Surrogate-model predictions

## α-alumina in R-3c, no. 167, Cl atom occupying an O lattice site next to an interstitial Ni atom
surrogate HSE06 results
E_bind (energy released on pairing) for Cl_O⁺ + Ni_i³⁺ ⇌ (Cl_O-Ni_i)⁴⁺: -1 eV

## cubic indium phosphide in F-43m, no. 216, Cl atom occupying a P lattice site next to an interstitial Na atom
ML-estimated HSE06 results
E_bind (energy released on pairing) for Cl_P²⁺ + Na_i⁺ ⇌ (Cl_P-Na_i)³⁺: -0.65 eV

## 4H-SiC in P63mc, Cr on C's site next to Ti on Si's site
estimated HSE06 results
E_bind (energy released on pairing) for neutral defects: 0.63 eV

## monoclinic zirconia, Ga atom occupying a Zr lattice site next to a Te atom occupying an O lattice site
ML-estimated HSE06 results
E_bind (energy released on pairing) for Ga_Zr⁻ + Te_O²⁺ ⇌ (Ga_Zr-Te_O)⁺: 2.13 eV

## ordered Hf0.5Zr0.5O2 in Pc, no. 7, C atom occupying an O lattice site next to an interstitial Co atom, an ordered alloy
ML-predicted HSE06 results
E_bind (energy released on pairing) for C_O²⁻ + Co_i⁰ ⇌ (C_O-Co_i)²⁻: 0.54 eV

## h-BN in P63/mmc, C on B's site next to K on B's site
estimated HSE06 results
E_bind (energy released on pairing) for EF at midgap: 2.95 eV

## β-Ga2O3 in C2/m, W on Ga's site next to W on Ga's site
ML-HSE06 results
E_bind (energy released on pairing) for W_Ga²⁺ + W_Ga²⁺ ⇌ (W_Ga-W_Ga)⁴⁺: -1.17 eV

## zinc-blende ZnS in F-43m, S on Zn's site next to interstitial Ni
ML-HSE06 results
E_bind (energy released on pairing) for EF at midgap: 1.04 eV

## bixbyite indium oxide in Ia-3, no. 206, interstitial H atom next to an interstitial Li atom
ML-HSE06 results
E_bind (energy released on pairing) for H_i⁺ + Li_i⁺ ⇌ (H_i-Li_i)²⁺: -0.22 eV

## monoclinic HfO2 in P21/c, Al on Hf's site next to B on Hf's site
ML-estimated HSE06 results
E_bind (energy released on pairing) for Al_Hf⁻ + B_Hf³⁻ ⇌ (Al_Hf-B_Hf)⁴⁻: -0.07 eV

## zircon (ZrSiO4), Mg atom occupying a Zr lattice site next to a Si-site vacancy
ML-HSE06 results
E_bind (energy released on pairing) for Mg_Zr²⁻ + V_Si⁻ ⇌ (Mg_Zr-V_Si)³⁻: -0.22 eV